To the reader: each result here is what a machine-learned model estimates the named functional would give, not a calculation or measurement. Some random noise has been added.

The surrogate r2SCAN value of the interface segregation energy (lowest-energy interface site minus semiconductor bulk site) for Sb occupying one Ge site in the interfacial region of Tl/Ge(110) (remark: an idealized interface) is -1.3 eV.
Checked the surrogate r2SCAN segregation energy (negative when the best interface site is more stable than a site inside the semiconductor) for an interstitial Fe atom at the PdH/Ge(110) interface (remark: an idealized interface) and got -1.9 eV.
In the case of H at an interstitial site at the interface between Sb (arsenic type) and SiGe(001) (remark: an idealized interface), the segregation energy (dopant energy at the best interface site minus that inside the semiconductor) from surrogate r2SCAN is about -0.6 eV.
Evaluating the best-site segregation energy for a single Mn interstitial at the buried interface of TiPt3 (relaxed from COD 1539263)-covered Si(111) (remark: an idealized interface) with surrogate r2SCAN gives -1.4 eV.
Within surrogate r2SCAN, the interfacial segregation energy for C on the Si sublattice placed at the amorphous Sc0.6La0.4O1.5-on-Si(001) interface (remark: an idealized interface; a learned potential made the glass) comes to about -0.5 eV.
Going by surrogate r2SCAN, the bulk-to-interface transfer energy (dopant energy at the best interface site minus that in the semiconductor) for an extra Zn atom between lattice sites in the interfacial region of MoN/Si(110) (remark: an idealized interface) should be -1.76 eV.
Note that the surrogate r2SCAN interface segregation energy (referenced to the dopant inside the semiconductor, negative if the best interface site attracts it) for the Co_i defect at the junction of amorphous TaYO4 and Si(001) (remark: an idealized interface; a learned potential made the glass) is 0.1 eV.
Turning to an extra Au atom between lattice sites at the interface of Si(001) with an overlayer of CaAl2 (remark: an idealized interface), the surrogate r2SCAN dopant segregation energy (positive if the dopant prefers the semiconductor interior to every interface site) amounts to about -3.0 eV.
Question: For a substitutional P atom at an interface site in the ErSi/Ge(110) stack (remark: an idealized interface), what is the segregation energy (dopant energy at the best interface site minus that inside the semiconductor) in surrogate r2SCAN? Answer: -1.5 eV.
For Sn on Ge(111) with substitutional In at the interface (remark: an idealized interface), we find the surrogate r2SCAN best-site segregation energy to be -0.7 eV.
Surrogate r2SCAN energy of segregation (dopant at the optimal interface site minus dopant in the semiconductor) for an interface between NbGe2 (CrSi2 type) and Si(111) containing Sb substituting for Si (remark: an idealized interface): -1.5 eV.
